Learned estimates of DFT results for real and hypothetical materials:

Formula & Space group & Case & Theory & Remark & Result \\
\hline
CdS$_{0.625}$Se$_{0.1875}$Te$_{0.1875}$/Hg$_{0.25}$Cd$_{0.75}$S heterojunction, pseudomorphic on InAs(001) & - & - & ML-HSE06 + SOC & this method failed a lab check & conduction band offset (Hg$_{0.25}$Cd$_{0.75}$S relative to CdS$_{0.625}$Se$_{0.1875}$Te$_{0.1875}$) -0.32 eV \\
orthorhombic Sc$_{4}$ZnSb$_{3}$(110) surface & No. 69 & - & ML-r2SCAN meta-GGA & - & γ$_{surf}$ 0.80 J/m² \\
tetragonal Mg$_{2}$NiF$_{6}$(102) surface & No. 139 & from the bulk band edges & ML-HSE06 hybrid DFT & - & ionisation energy 9.45 eV \\
monoclinic Mg$_{7}$SnMo$_{4}$P$_{48}$ & No. 15 & missing Mg atom & ML-HSE06 hybrid DFT & further charges may be stable & (0/-) charge transition level above the VBM 0.30 eV \\
monoclinic Te$_{9}$H$_{6}$OGe & No. 7 & - & ML-r2SCAN+rVV10 & - & predicted energy gap 0.67 eV \\
orthorhombic MgHo$_{2}$ZnO$_{5}$(011) surface & No. 62 & - & ML-RPBE & - & ΔE$_{ads}$(OH) at the RPBE level 0.66 eV \\
tetragonal ScTi$_{2}$ZnN & No. 123 & - & ML-r2SCAN meta-GGA & - & shear modulus μ 100 GPa \\
Rh(001) on Ca-ended CaTiO3(010) (orthorhombic perovskite structure) & - & - & ML-r2SCAN+rVV10 with HSE06 band edges & - & n-type SBH 1.25 eV \\
tetragonal NaCuO(100) surface & No. 139 & - & ML-r2SCAN+rVV10 & - & ionisation energy 3.63 eV \\
Fr2CrF8 & I4/mmm & - & ML-r2SCAN meta-GGA & - & effective hole mass 9.2 m₀ \\
orthorhombic BaMgO$_{2}$(110) surface & No. 62 & - & an ML model of the study of adsorption in HSE06+D4 (starting from r2SCAN's structures) & - & E$_{ads}$ of OH (HSE06+D4) 0.34 eV \\
non-crystalline GeAsTeSe (atomic ratio Ge:As:Te:Se = 46:6:34:14) & - & - & ML-r2SCAN+rVV10 & a learned potential made the glass & E$_{form}$ 0.02 eV per atom \\
Sr$_{0.5}$Pb$_{0.5}$TiO$_{3}$/Ba$_{0.5}$Pb$_{0.5}$HfO$_{3}$ heterojunction, pseudomorphic on PbTiO$_{3}$(001) & - & - & an ML model of a dielectric-dependent hybrid + SOC & this method failed a lab check & valence band offset (Sr$_{0.5}$Pb$_{0.5}$TiO$_{3}$ relative to Ba$_{0.5}$Pb$_{0.5}$HfO$_{3}$) 0.41 eV \\
Li9I10 & Cmc21 & - & ML-r2SCAN+rVV10 & - & electron band mass 3.5 m₀ \\
RuAl(110) on CaF2(111) (fluorite structure) & - & - & ML-r2SCAN+rVV10 with HSE06 band edges & - & n-type SBH 3.60 eV \\
Li$_{2}$SiO$_{3}$(100)–Nb(110) interface & - & - & ML-r2SCAN+rVV10 with HSE06 band edges & - & n-type SBH 2.08 eV \\
amorphous Co84Al16 oxide & - & - & ML-r2SCAN with HSE06's shift & a learned potential made the glass; this method failed a lab check & predicted optical band gap (Tauc) 3.73 eV \\
tetragonal PtSiO$_{4}$ & No. 141 & - & ML-r2SCAN meta-GGA & - & electron band mass 1.45 m₀ \\
rhombohedral GeHf$_{3}$O$_{8}$ & No. 166 & - & ML-r2SCAN meta-GGA & without LO-TO splitting & highest phonon wavenumber at q = 0 (without LO–TO splitting) 748 cm⁻¹ \\
bilayer NbNiTe2 & - & - & ML-r2SCAN+rVV10 & this method failed a lab check & reversible work of separation per unit interface area 0.374 J/m² \\
cubic Sc$_{6}$Au$_{2}$ON & No. 225 & - & ML-r2SCAN meta-GGA & - & shear modulus μ 79 GPa \\
non-crystalline Si$_{21.9}$Ta$_{7.2}$Y$_{3.6}$O$_{67.3}$ & - & - & ML-r2SCAN meta-GGA & a learned potential made the glass & E$_{form}$ -3.01 eV per atom \\
rhombohedral Y$_{8}$InSe$_{4}$Te$_{3}$ & No. 166 & - & ML-r2SCAN meta-GGA & - & Drude plasma energy ħΩ_p 3.05 eV \\
hexagonal LaCeH$_{2}$S$_{2}$ & No. 187 & - & ML-r2SCAN+rVV10 & - & effective hole mass 10.7 m₀ \\